| Formula | Symmetry | Method | Result |
|---|---|---|---|
| LaSb₃P₆O₂₄ | No. 82 | ML-HSE | optical permittivity ε_opt 2.71 |
| Na2Mg2Al(PO4)3 | C2 | ML-r²SCAN | optical permittivity ε_opt 2.52 |
| Hg4Ga2Te6ICl | P1 | ML-r²SCAN | r2SCAN electronic dielectric constant 8.5 |
| In₂Li₂SiS₆ | No. 9 | ML-r²SCAN | optical permittivity ε_opt 4.72 |
| KAs₃O₈ | No. 15 | ML-HSE | optical permittivity ε_opt 2.92 |
| Sr2InMoO5N | Ibam | ML-r²SCAN | optical permittivity ε_opt 4.72 |
| Zr₂Li₂NaKS₆ | No. 194 | ML-HSE06, on the structure from r2SCAN | HSE06 electronic dielectric constant 5.17 |
| InPrSr₂Te₅ | No. 36 | ML-HSE | optical permittivity ε_opt 7.71 |
| Er₃SmS₆ | No. 11 | ML-r²SCAN | optical permittivity ε_opt 6.35 |
| TiAgCs₂F₆ | No. 71 | ML-HSE | optical permittivity ε_opt 2.42 |
| InScBN₃ | No. 2 | ML-r2SCANh | optical permittivity ε_opt 5.56 |
| NbHfAgO₅ | No. 2 | ML-HSE06, on the structure from r2SCAN+rVV10 | HSE06 electronic dielectric constant 4.41 |
| AgYSeS | No. 136 | ML-HSE | optical permittivity ε_opt 6.91 |
| Mo₄Rh₅O₁₆ | No. 1 | ML-r2SCAN+U and PBEsol+U | optical permittivity ε_opt 14.4 |
| CdAl₂SbAs₅ | No. 156 | ML-r2SCANh | optical permittivity ε_opt 11.1 |
| In₂SiO₅ | No. 12 | ML-r²SCAN | optical permittivity ε_opt 3.48 |
| Hg₂OCl₂ | No. 14 | ML-HSE | optical permittivity ε_opt 4.36 |
| CoC₄N₂H₄Cl₂ | No. 65 | ML-HSE | optical permittivity ε_opt 3.14 |
| AgCuI2 | I-42d | ML-r²SCAN | r2SCAN electronic dielectric constant 5.46 |
| RbTa₃O₁₂Se₂ | No. 164 | ML-HSE | optical permittivity ε_opt 3.69 |
| Rh₂CaF₈ | No. 97 | ML-HSE | optical permittivity ε_opt 2.68 |
| RbLiSeO₃·2H₂O | No. 8 | ML-r²SCAN | optical permittivity ε_opt 2.45 |
| CaAgSe₂O₆ | No. 15 | ML-HSE | optical permittivity ε_opt 3.71 |
| WGd₂O₆ | No. 13 | ML-r2SCAN and HSE06 | optical permittivity ε_opt 4.37 |